The numbers that follow are not calculations or measurements: all are machine-learned estimates of what the specified method would give. Some random noise has been added.

Within the ML-estimated r2SCAN approximation, the bulk-to-interface transfer energy (dopant energy at the best interface site minus that in the semiconductor) for an interstitial Nb atom at the Si(111) face beneath a layer of Ni2B (remark: an idealized interface) takes the value about -2.0 eV.
For the Cu interstitial placed at the Fe (bcc)-on-Ge(110) interface (remark: an idealized interface), the ML-estimated r2SCAN energy of segregation (dopant at the optimal interface site minus dopant in the semiconductor) is -1.60 eV.
The predicted minimum segregation energy (interface minus semiconductor interior, at the most favourable site) for Al on the Si sublattice located at the Si(111)/PtGa2 (fluorite type) boundary (remark: an idealized interface), using ML-estimated r2SCAN, is -2.4 eV.
According to ML-estimated r2SCAN, the dopant segregation energy (best interface site relative to the semiconductor interior, negative if the interface is preferred) for the Ge-on-Si substitution where ScGa3 meets Si(110) (remark: an idealized interface) equals about -0.3 eV.
Next is the Ru_i defect at the junction of AuAl2 and Si(001) (remark: an idealized interface), where ML-estimated r2SCAN puts the best-site segregation energy (interface minus semiconductor interior) at -2.7 eV.
Within the ML-estimated r2SCAN approximation, the solute segregation energy (energy with the dopant at its preferred interface site less that with it in the semiconductor) for Se at a site normally held by Si at the plane of contact between Ag and Si(110) (remark: an idealized interface) takes the value -2.3 eV.
The segregation energy (negative when the best interface site is more stable than a site inside the semiconductor) that ML-estimated r2SCAN assigns to the TaNi2Ga (relaxed from COD 1522471)/Si(110) interface with a substitutional C atom (remark: an idealized interface) is -0.5 eV.
Next is a single As atom replacing Si at the junction of Zn and Si(001) (remark: an idealized interface), where ML-estimated r2SCAN puts the segregation energy per atom (most stable interface position minus a position inside the semiconductor) at -0.6 eV.
Note that the ML-estimated r2SCAN dopant segregation energy (positive if the dopant prefers the semiconductor interior to every interface site) for Te substituting for Ge at the boundary between Ge(111) and a film of Hf3Si2 (U3Si2 type) (remark: an idealized interface) is -2.43 eV.
